Estimates, from a fitted model

Each compound, then its ML-estimated compression modulus [GPa]
SrFe2Al9 (space group P6/mmm), 81
S1 Sc2 Se3 Sn5 Te4, 40.6
Ge1 Mo2 O6 (space group P2_1/c, #14), 214
Ga0.6Mn2.4Ge, 98
EuNi4As, 115
CuTi(GeO3)3, 105
Rb2Bi3PtF15, 31.1
SrAs2Ni2O8, 67
As4 Co4 Eu1 K1, 47.0
Ti3Si0.18Sn0.82C2 (space group P63/mmc), 174
zirconium bismuth sulfide (ZrBiS), 70
Al0.52Fe0.48O2H, 145
gallium molybdenum silicide (GaMoSi), 168
barium potassium iron arsenide (Ba0.25K0.75Fe2As2) (space group I4/mmm, #139), 49.7
thulium calcium germanide (Tm1.34Ca3.66Ge4), 59
intermetallic Er0.3Ho0.7, 42.0
O3 Sr1 Zn1, 107
Er1 I1 S1, 25.0
magnesium scandium oxide (Mg0.55Sc2.45O4), 177
Os4 Sb12 Ti1, 116
lanthanum iridium antimonide (LaIr4Sb12), 106
C1 S1 V2, 198
dysprosium chromium cobalt oxide (DyCr0.25Co0.75O3), 161
copper silver silicide (CuAgSi2), 105